Neural-network predictions (not calculations):

When 1L-Sb2Te3/Ru(10-10) is calculated with ML-r2SCAN+rVV10, the unrelaxed work of separation is 3.45 J/m².
When Mg2Ni3Ga in P63/mmc is calculated with ML-r²SCAN, the plasma frequency is 4.16 eV.